At the ML-r2SCAN+rVV10 level, triclinic C₃H₆BiO₇As (P-1) shows a Debye temperature from the mean phonon frequency of 1716 K.
According to ML-DFT (r2SCAN), monoclinic Na₃Sc(BiO₃)₂ (P2₁/c) has a Debye temperature from the mean phonon frequency of 521 K.
According to ML-DFT (r2SCAN), cubic Rb₂YPuO₆ (Fm-3m) has a Debye temperature from the mean phonon frequency of 523 K.
According to ML-r2SCAN+rVV10, orthorhombic BaY₂Te₄ (Cmcm) has a Debye temperature from the mean phonon frequency of 192 K.
At the ML-r2SCAN+rVV10 level, BaCa2P2 (P-3m1) shows a Debye temperature from the mean phonon frequency of 326 K.
At the ML-DFT (r2SCAN) level, rhombohedral LaGe₂Ga (R-3m) shows a Debye temperature from the mean phonon frequency of 252 K.
According to ML-DFT (r2SCAN), SnTa2O6 (Pc) has a Debye temperature from the mean phonon frequency of 662 K.
At the ML-DFT (r2SCAN) level, M'-TbTaO₄ shows a Debye temperature from the mean phonon frequency of 694 K.
At the ML-DFT (r2SCAN) level, monoclinic RbScH₂As₂O₈ (C2/c) shows a Debye temperature from the mean phonon frequency of 1076 K.
According to ML-r2SCAN+rVV10, monoclinic Ba₂Zr₃S₈ (C2/m) has a Debye temperature from the mean phonon frequency of 362 K.
At the ML-DFT (r2SCAN) level, orthorhombic SrY₂O₄ (Cmcm) shows a Debye temperature from the mean phonon frequency of 553 K.
At the ML-r2SCAN+rVV10 level, trigonal CaBi₄Te₇ (P-3m1) shows a Debye temperature from the mean phonon frequency of 173 K.